Neural-network predictions for known or invented materials (not first-principles results).

crystal & theory & remark & Young's modulus (Y) [GPa] \\
\hline
a-Bi$_{0.31}$Zn$_{0.2}$Ge$_{0.17}$Se$_{0.32}$ & ML-r2SCAN+rVV10 & a learned potential made the glass & 34.3 \\
Fe amorphous alloy (mass density 2.440 g cm⁻³) & ML-r2SCAN+rVV10 & a learned potential made the glass & 201 \\
a-W$_{0.31}$Ti$_{0.14}$B$_{0.55}$ & ML-r²SCAN & a learned potential made the glass; the modulus is about 15% above a fully relaxed glass's & 296 \\
a-SiNaPO$_x$N$_y$ (Si:Na:P = 52:29:19, O:N = 50:50) & ML-r2SCAN+rVV10 & a learned potential made the glass & 100 \\